1. Ta3Hf electrode on amorphous ZrO2, with 7 interfacial O atoms per nm²: ML-DFT-r2SCAN (remark: a learned potential made the glass; this method failed a lab check) Φm,eff 3.74 eV
2. Sr3Ti on amorphous HfO2: ML-DFT-r2SCAN (remark: a learned potential made the glass; this method failed a lab check) Φm,eff 3.25 eV